Machine-learning estimates, not calculations

monoclinic HfO<sub>2</sub> (space group P2<sub>1</sub>/c, #14), niobium replacing hafnium paired with indium replacing hafnium (Nb<sub>Hf</sub>–In<sub>Hf</sub>) by estimated hybrid DFT (HSE06) -> E<sub>b</sub> for neutral defects (positive = bound) 3.52 eV